A fitted model's guesses for real and hypothetical materials (not calculations)

Crystal  Space group  Functional  Result
Cr2TiO8  P-3m1  ML-HSE  electronic contribution to the dielectric constant 4.59
CaCoOsO6  P312  ML-HSE  electronic contribution to the dielectric constant 6.23
RaPbSi2O6  Cmme  ML-HSE  electronic contribution to the dielectric constant 3.08
BeSiAs2  I-42d  ML-r2SCANh  electronic contribution to the dielectric constant 9.1
Sr6ScBi(BO3)6  R-3  ML-HSE  electronic contribution to the dielectric constant 3.15
MgS2O5  Pnma  ML-r²SCAN  r2SCAN electronic dielectric constant 2.77
Li2Sn2TeMo3S5  P-1  ML-r²SCAN  electronic contribution to the dielectric constant 13.6
Fr2MgCu4S4  Ibam  ML-HSE  electronic contribution to the dielectric constant 4.54
AgMgF3  P-1  ML-HSE  electronic contribution to the dielectric constant 2.37
KNa7La7BiO16  P1  ML-r²SCAN  electronic contribution to the dielectric constant 3.77
CsAlTe2  C2/c  ML-r2SCAN and r2SCAN+rVV10  electronic contribution to the dielectric constant 4.58
KCdSb  P4/nmm  ML-HSE  electronic contribution to the dielectric constant 9.7